Surrogate-model predictions

We ran ML-estimated DFT-r2SCAN on diffusion of interstitial Be in zinc blende ZnSe (#216) (net charge 0) and found that its migration barrier is 0.77 eV. We ran ML-estimated DFT-HSE06 on the Te_Si–Pd_Si center in silicon-I and found that its pair binding energy (energy cost of separating the pair) for Pd_Si⁰ + Te_Si¹⁺ → (Pd_Si-Te_Si)¹⁺ is 1.34 eV. When the Y_Al–W_Al center in alpha-alumina (#167) is calculated with surrogate DFT-HSE06, the pair binding energy (energy cost of separating the pair) for W_Al²⁺ + Y_Al⁰ → (W_Al-Y_Al)²⁺ is 0.14 eV. When the P_Si–Bi_C center in 4H-silicon carbide (#186) is calculated with ML-predicted DFT-HSE06, the pair binding energy (energy cost of separating the pair) for neutral defects is 1.94 eV. When diffusion of interstitial Zn in monoclinic zirconia (#14) (net charge 0) is calculated with estimated DFT-r2SCAN, the migration barrier is 2.2 eV. When Fe on Al's site next to Hf on Al's site in wurtzite AlN (P63mc) is calculated with ML-DFT-HSE06, the pair binding energy (energy cost of separating the pair) for neutral defects is 2.41 eV. When the Clᵢ–Beᵢ center in rutile germanium dioxide is calculated with ML-DFT-HSE06 (remark: shallow levels aren't counted), the charge-state transition level (3+/1+) under the CBM is 1.63 eV. When the Cᵢ–V_N center in wurtzite gallium nitride is calculated with surrogate DFT-HSE06, the pair binding energy (energy cost of separating the pair) for EF at midgap is 1.7 eV.